Surrogate-model predictions

- 2H-WSe₂, defect pair of phosphorus on the selenium site and interstitial manganese: ML-predicted HSE06 binding energy (positive if they attract) (P_Se(-1) + Mn_i(+2) → P_Se–Mn_i(+1)) 1.14 eV
- ZnGaInO₄ [P2/m, No. 10], defect pair of calcium on the zinc site and hafnium on the indium site, ordered alloy phase: ML-predicted HSE06 binding energy (positive if they attract) (Fermi level at the valence band's top) 0.07 eV
- BN [F-43m, No. 216], defect pair of interstitial iron and interstitial vanadium: ML-HSE06 binding energy (positive if they attract) (Fe_i(+1) + vanadium_i(+2) → Fe_i–vanadium_i(+3)) -0.6 eV
- ZB GaAs, defect pair of magnesium on the gallium site and yttrium on the gallium site: ML-estimated HSE06 binding energy (positive if they attract) (Mg_Ga(-1) + Y_Ga(0) → Mg_Ga–Y_Ga(-1)) -0.01 eV